Machine-learning estimates, not calculations

When CoAl (110) (Pm-3m) covered by ZrPtGe (001) (Pnma) is calculated with ML-estimated r2SCAN+rVV10, the ideal work of separation (W_sep) is 3.47 J m⁻². We ran ML-estimated r2SCAN+rVV10 on Pnma YScO3(110) on P63mc GaN(0001)A and found that its ideal work of separation (W_sep) is 1.88 J m⁻². We ran ML-estimated r2SCAN+rVV10 on YAg (100) (Pm-3m) covered by Ir2P (100) (Fm-3m) and found that its ideal work of separation (W_sep) is 4.83 J m⁻². When Fddd TiSi2(001) on Fm-3m TbN(100) is calculated with ML-estimated r2SCAN+rVV10 (remark: this method failed a lab check: work of separation), the ideal work of separation (W_sep) is 1.97 J m⁻². When Mg2NF (101) (I41/amd) covered by Ge (110) (Fd-3m) is calculated with ML-estimated r2SCAN+rVV10, the ideal work of separation (W_sep) is 1.06 J m⁻². When RbI (110) (Fm-3m) covered by Mo2C (010) (Pbcn) is calculated with ML-estimated r2SCAN+rVV10 (remark: this method failed a lab check: work of separation), the ideal work of separation (W_sep) is 0.82 J m⁻². When NiSi3P4 (102) (I-42m) covered by V2GaC (0001) (P63/mmc) is calculated with ML-estimated r2SCAN+rVV10 (remark: this method failed a lab check: work of separation), the ideal work of separation (W_sep) is 3.64 J m⁻². We ran ML-estimated r2SCAN+rVV10 on I41md NbP(101) on Cccm SrGa2Te4(010) (remark: this method failed a lab check: work of separation) and found that its ideal work of separation (W_sep) is 0.89 J m⁻².